Surrogate-model predictions

orthorhombic NbB(111)/bcc W(100) by ML-predicted r²SCAN+rVV10 → work of separation 5.8 J/m²
C49 ZrSi2(021)/orthorhombic La3TaO7(001) by ML-predicted r²SCAN+rVV10 (remark: this method failed a lab check: work of separation) → work of separation 1.1 J/m²